Surrogate-model predictions

Compound & Functional & Remark & Work of separation [J/m²] \\
\hline
cubic yttrium monoselenide (100) deposited on tetragonal dinickel boride (101) & ML-predicted r2SCAN+rVV10 & - & 2.6 \\
orthorhombic LiC(011) deposited on tetragonal bismuth oxyselenide (101) & ML-predicted r2SCAN+rVV10 & - & 0.6 \\
hexagonal Pd2Ge(10-10) deposited on cubic iridium(110) & ML-predicted r2SCAN+rVV10 & - & 4.1 \\
tetragonal zinc gallium selenide (001) deposited on cubic yttrium nitride (100) & ML-predicted r2SCAN+rVV10 & - & 1.4 \\
Pm-3m NbRh3(100) on I41/amd YSi2(103) & ML-predicted r2SCAN+rVV10 & - & 5 \\
orthorhombic Ru5Si3(110) deposited on tetragonal copper indium diselenide (110) & ML-predicted r2SCAN+rVV10 & this method failed a lab check: work of separation & 2.2 \\
P21/c Pd7Se2(10-1) on Cmcm VB(010) & ML-predicted r2SCAN+rVV10 & - & 4.3 \\
cubic ScPd3(100) deposited on α-Al(110) & ML-predicted r2SCAN+rVV10 & - & 3.5 \\